Estimates, from a fitted model

Columns: ML-estimated volume per atom [Å^3]; ML-estimated thermal conductivity [W m⁻¹ K⁻¹]; ML-estimated melting point [kelvins]; ML-estimated ΔH_f [eV/atom]
Hg3Ca: 23.7, 32.2, 873, -0.43
Pr3TeS6Cl3: 24.8, 0.92, 1221, -1.77
MgSi: 19.13, 17.6, 1164, -0.10
Sn2Al2O7: 10.59, 6.7, 1992, -2.57
AgIn3: 23.4, 53, 491, -0.04
Sn0.8Si0.2V2Se7: 24.7, 0.92, 974, -0.56
ZnNaPS4 (I-4, No. 82): 22.7, 1.71, 923, -0.81
Cr9TePPt3Au: 14.66, 1.81, 1495, -0.27
Mo0.6Sn0.4PH4C5NO3: 12.34, 2.52, 625, -0.57
Mo3CaK4O12: 16.99, 1.71, 1161, -2.35
HfC4P4H10: 12.81, 2.98, 493, -0.10
Er0.9La0.1Cr0.83Fe0.17O3: 11.13, 3.03, 2271, -3.14
Ho3BO6 (P2/m, No. 10): 12.58, 2.90, 2317, -3.69
VZr4O20: 14.57, 2.74, 1082, -2.16
NiNd2SrO5: 13.96, 2.40, 2220, -3.00
ZrP2S7: 24.4, 2.19, 1000, -0.77
Ce5Si14Ni4 (P2_1/c, No. 14): 17.23, 8.7, 1603, -0.73
Mo5YRb3H2O14: 13.20, 2.54, 1372, -2.18
TiCs2H12Se4F6: 15.40, 0.82, 436, -1.26
NiGa9Sm2Sb2: 20.1, 17.4, 974, -0.49
CeP2Au2: 19.56, 6.8, 1464, -0.72
PdZrSi: 16.25, 8.1, 2115, -1.04
K4MnMo4S15: 25.9, 1.54, 920, -0.86
SnP2Se10: 28.5, 0.88, 639, -0.17
Rb2SbBr3O2: 29.3, 0.73, 719, -1.59
C2/c Cu3AgAs3H2O12: 11.58, 2.12, 968, -1.15
W3Mo2SnO17: 14.63, 2.44, 1221, -2.04
AlCaNaH2Cl6O: 20.9, 0.86, 579, -1.95
Br2H11Mg13N2Sb: 13.88, 2.52, 1125, -0.57
FeAl5O9: 9.38, 9.2, 1948, -3.15
Sr2Ni0.9Fe0.1MoO6: 12.17, 2.70, 1919, -2.52
Ti2Na4H2O5F8: 12.31, 1.96, 756, -2.63